Provenance: each value below was estimated by a machine-learned model emulating the named method, and none was calculated or measured. Some random noise has been added.

The relaxed work of separation (cost per unit area of detaching the film, with the impurity on the more favourable face) obtained with ML-predicted r2SCAN for an interface holding S at a coverage of 1.33 ML between Ba(110) and TiC(110) (remark: not checked against measurements) is 0.59 J/m².
Note on the interface between Pt(111) and PbF2(111) containing Mg at 6.7 atoms per nm² (remark: not checked against measurements): relaxed separation work (lower of the values for leaving the impurity on the film or on the substrate) with ML-predicted r2SCAN is 1.56 J/m².
ML-predicted r2SCAN+rVV10 relaxed work of separation (cost per unit area of detaching the film, with the impurity on the more favourable face) for an overlayer of Ag(111) on Zr-terminated ZrB2(0001) with H impurities at 1.2e15 cm⁻² at the buried interface (remark: this method has passed no lab check, and failed one on pairs that react): about 1.5 J/m².
Modelling a layer of CuAu(101) on a substrate of Ti-terminated TiB2(0001) with Cl at an areal density of 9.5 nm^-2 sandwiched between them (remark: not checked against measurements) with ML-predicted r2SCAN, one finds that the relaxed work of separation (cost per unit area of detaching the film, with the impurity on the more favourable face) is 0.14 J/m².
Applied to Rh(111)/MgO(110) with an amount of F equivalent to 1/3 ML between film and substrate (remark: not checked against measurements), ML-predicted r2SCAN gives the interfacial work of separation (both surfaces relaxed, impurity retained by the one that binds it more strongly) as 1.6 J/m².
In this work, the work of separation (relaxed, with the impurity staying on whichever surface gives the lower energy) for Pd(111) on BaO(001) with C at a dose of 9.9e14 cm^-2 trapped beneath the film (remark: not checked against measurements) at the ML-predicted r2SCAN level is 1.5 J/m².
With the ML-predicted r2SCAN+rVV10 functional, the relaxed work of separation for an interface holding 11.0 atoms of N per square nanometre between Pd(111) and MoO2(100) (remark: this method has passed no lab check, and failed one on pairs that react) works out to 0.27 J/m².
In the ML-predicted r2SCAN+rVV10 description of a layer of Pt(111) on a substrate of Nb2O5(111) with 4.0 atoms/nm² of C sandwiched between them (remark: this method failed a lab check: a work of adhesion's change between two substrates), the work of separation (relaxed, with the impurity staying on whichever surface gives the lower energy) is 0.88 J/m².
Method: ML-predicted r2SCAN+rVV10; property: relaxed work of separation; structure: Ir(111) on ZnTiO3(0001) with 9.0 atoms of O per square nanometre where the two meet (remark: this method failed a lab check: a work of adhesion's change between two substrates); value: 0.7 J/m².
In ML-predicted r2SCAN, the work of separation after relaxation associated with Fe(110) deposited over an amount of C equivalent to 0.50 ML on O-terminated PdCoO2(0001) (remark: not checked against measurements) is about 2.3 J/m².
Note that the ML-predicted r2SCAN interfacial work of separation for an overlayer of Cu(111) on RuO2(110) with 1.1e15 atoms/cm² of C at the buried interface (remark: not checked against measurements) is 0.7 J/m².
As for a film of Au(111) on TiN(001) with Mn at an areal density of 13.4 nm^-2 at the interface (remark: this method has passed no lab check, and failed one on pairs that react), the relaxed adhesion energy (work per area to split the interface, minimized over which surface keeps the impurity) with ML-predicted r2SCAN+rVV10 comes out at about 3.7 J/m².
Q: What is the ML-predicted r2SCAN+rVV10 relaxed adhesion energy (work per area to split the interface, minimized over which surface keeps the impurity) for MoSi2(001) covered first with a sheet density of 1.3e15 C atoms per cm² and then with NiAl(110) (remark: this method has passed no lab check, and failed one on pairs that react)? A: about 1.4 J/m².
Property: work of separation; system: the Au(111)/Ti-terminated Ti2SC(0001) interface after the addition of a sheet density of 1.5e15 O atoms per cm² (remark: not checked against measurements); ML-predicted r2SCAN value: 0.0 J/m².
